ML-r²SCAN gives the (0001) surface of Ag3RhHfO5 (P31m) an ionization potential (IP) of 4.6 eV.
ML-r²SCAN gives Sr2BaI6(1 0 1) (C2/c, #15) an ionization potential (IP) of 6.4 eV.